Crystal, Space group, Case, Method, Remark, Result
triclinic Cs6Sr5InBr18, "P1, triclinic", -, ML-r2SCAN, -, ε∞ (r2SCAN) 2.95
BaS(100)/B2O3(01-11) heterostructure, -, -, ML-r2SCAN+rVV10 with HSE06 band edges, -, valence band discontinuity ΔEv (positive if higher in the film) 3.71 eV
orthorhombic RaNiSe2, "Cmcm, orthorhombic", H_i, ML-r2SCAN with HSE06 band edges, further charges may be stable, acceptor ionization energy (0/−) 1.10 eV
amorphous As30S59Te11, -, -, ML-r2SCAN with HSE06's shift, a learned potential made the glass; this method failed a lab check, predicted Eg (Tauc) 1.60 eV
Sc2Pt2Bi, P4/mbm, -, ML-r2SCAN, -, shear elastic modulus 36.2 GPa
rhombohedral Re4TiN5, "R-3m, rhombohedral", "neutral V_N, N-rich limit", ML-r2SCAN, -, E_f 0.78 eV
tetragonal Si3Al5C2 (201) surface, "P4/mmm, tetragonal", -, ML-r2SCAN, -, E_vac − EF 4.07 eV
SrMoO4(112) (scheelite structure) with a Sb(0001) overlayer, -, -, ML-r2SCAN+rVV10 with HSE06 band edges, -, electron Schottky barrier 1.27 eV